Estimated by a model fitted to DFT

Calculations on P63/mcm Y5Ge3(0001) on P63/mmc Tc(0001) with ML-predicted r²SCAN+rVV10 yield a work of separation of 3.14 J/m².
With ML-predicted r²SCAN+rVV10, we obtain for I-4 Ni₃P(110) on top of Pnma TiB(001) a work of separation of 4.4 J/m².
Calculations on Pbcn Mo₂C(101) on top of Pmn2₁ WTe₂(001) with ML-predicted r²SCAN+rVV10 yield a work of separation of 1.7 J/m².
With ML-predicted r²SCAN+rVV10, we obtain for Pbam Ru5Si3(100) on Pm-3m YbPd(111) a work of separation of 3.4 J/m².